Neural-network predictions for possibly hypothetical materials (not simulated directly)

- tetragonal Sc$_2$SiP$_3$ (P$\bar{4}$m2, #115): ML-r2SCAN meta-GGA CIELAB lightness L* 71.4
- orthorhombic BiCuPdSe$_3$ (P2$_1$2$_1$2$_1$, #19), Mg incorporated on the Cu sublattice, growth conditions most conducive to defect formation: ML-r2SCAN with HSE06 band edges (remark: further charges may be stable) energy of formation for net charge +1 with the electron chemical potential at the VBM -0.05 eV
- orthorhombic Pr$_5$Y$_3$O$_{12}$ (I2$_1$2$_1$2$_1$, #24): ML-r2SCAN meta-GGA minimum lattice thermal conductivity 1.03 W m-1 K-1
- monoclinic Pt$_3$Ag$_7$ (C2/m, #12): ML-r2SCAN meta-GGA DOS at the Fermi level (SOC included) 0.340 per eV per atom
- tetragonal Tl$_4$Mg$_3$F$_{10}$ (I4/mmm, #139): ML-r2SCAN meta-GGA effective mass of electrons in the (001) plane 0.41 m_e
- tetragonal La$_2$Ni$_2$Cu (P4/mbm, #127): ML-r2SCAN meta-GGA elastic stiffness constant C$_{44}$ 16.9 GPa
- cubic MgMnNi₄ (F-43m): ML-MS2 DOS at the Fermi level 0.90 per eV per atom
- tetragonal Mn$_2$VAl (P4/mmm, #123): ML-r2SCAN meta-GGA spin polarization P at the Fermi energy 31 %